Surrogate-model predictions

Calculations on PdAs<sub>2</sub> (100) grown on TiNiSn (110) with ML-r2SCAN+rVV10 (remark: this method failed a lab check: work of separation) yield a W<sub>sep</sub> of 2.58 J/m2.
Calculations on MgCu<sub>2</sub> (100) grown on ScNi<sub>2</sub> (100) with ML-r2SCAN+rVV10 yield a W<sub>sep</sub> of 4.09 J/m2.
With ML-r2SCAN+rVV10, we obtain for body-centered cubic W (100) grown on Nb<sub>5</sub>Si<sub>3</sub> (100) a W<sub>sep</sub> of 5.03 J/m2.
With ML-r2SCAN+rVV10, we obtain for Pm-3m YPt3(111) on Pm-3m SrMg(100) a W<sub>sep</sub> of 2.75 J/m2.
Calculations on Zr<sub>5</sub>Te<sub>4</sub> (100) grown on RhSi (110) with ML-r2SCAN+rVV10 yield a W<sub>sep</sub> of 1.13 J/m2.
With ML-r2SCAN+rVV10, we obtain for KYS<sub>2</sub> (0001) grown on Ge (100) a W<sub>sep</sub> of 0.3 J/m2.
Calculations on P63/mmc WSe2(0001) on P-3m1 MgBe2N2(10-11) with ML-r2SCAN+rVV10 yield a W<sub>sep</sub> of 0.44 J/m2.
Calculations on Ag (111) grown on WP<sub>2</sub> (111) with ML-r2SCAN+rVV10 yield a W<sub>sep</sub> of 1.77 J/m2.
Calculations on Fd-3m LaRh2(111) on Pm-3m Cu3Au(111) with ML-r2SCAN+rVV10 yield a W<sub>sep</sub> of 2.81 J/m2.
With ML-r2SCAN+rVV10, we obtain for Hf<sub>2</sub>S (10-10) grown on KMgH<sub>3</sub> (110) (remark: this method failed a lab check: work of separation) a W<sub>sep</sub> of 1.38 J/m2.
With ML-r2SCAN+rVV10, we obtain for CuScO<sub>2</sub> (11-20) grown on CdF<sub>2</sub> (110) a W<sub>sep</sub> of 1.64 J/m2.
Calculations on TiAl (101) on a VN (110) (rock salt structure) substrate with ML-r2SCAN+rVV10 (remark: this method has passed no lab check, and failed one on pairs that react) yield a W<sub>sep</sub> of 3.76 J/m2.